Mg$_{0.8}$Ti$_{0.2}$O$_{1.2}$/gallium nitride heterojunction; ML-r2SCAN with hybrid band edges (remark: a learned potential made the glass; this method failed a lab check); conduction band discontinuity (barrier for electrons): 1.28 eV
Y$_{0.5}$Zn$_{0.5}$O$_{0.91}$N$_{0.23}$/gallium nitride heterojunction; ML-r2SCAN with hybrid band edges (remark: a learned potential made the glass; this method failed a lab check); conduction band discontinuity (barrier for electrons): 0.26 eV
Sc$_{0.6}$Y$_{0.4}$O$_{1.5}$/germanium heterojunction; ML-r2SCAN with hybrid band edges (remark: a learned potential made the glass; this method failed a lab check); conduction band discontinuity (barrier for electrons): 2.68 eV
HfZnO$_3$/4H-SiC heterojunction; ML-r2SCAN with hybrid band edges (remark: a learned potential made the glass; this method failed a lab check); conduction band discontinuity (barrier for electrons): -0.15 eV
Ge$_{0.9}$Si$_{0.1}$O$_2$/gallium nitride heterojunction; ML-r2SCAN with hybrid band edges (remark: a learned potential made the glass; this method failed a lab check); conduction band discontinuity (barrier for electrons): 1.14 eV
Si$_{0.7}$Ge$_{0.3}$O$_2$/In$_2$AsP heterojunction; ML-r2SCAN with hybrid band edges (remark: a learned potential made the glass; this method failed a lab check); conduction band discontinuity (barrier for electrons): 3.72 eV
Nb$_{0.6}$Ge$_{0.4}$O$_{1.4}$N$_{0.6}$/gallium nitride heterojunction; ML-r2SCAN with hybrid band edges (remark: a learned potential made the glass; this method failed a lab check); conduction band discontinuity (barrier for electrons): 0.50 eV
scandium disilicate/SiGe heterojunction; ML-r2SCAN with hybrid band edges, after melting in r2SCAN (remark: this method failed a lab check); conduction band discontinuity (barrier for electrons): 2.65 eV